Machine-learning estimates, not calculations

Task: estimate the surrogate r²SCAN+rVV10 result for TmTl(111)/CaMg<sub>2</sub>Bi<sub>2</sub>(10-11) (remark: this method failed a lab check: work of separation).
Answer: work per unit area to separate the interface into two free surfaces 1.14 J m⁻²

Task: estimate the surrogate r²SCAN+rVV10 result for Al(110)/La<sub>2</sub>TiO<sub>5</sub>(100) (remark: this method failed a lab check: work of separation).
Answer: work per unit area to separate the interface into two free surfaces 1.62 J m⁻²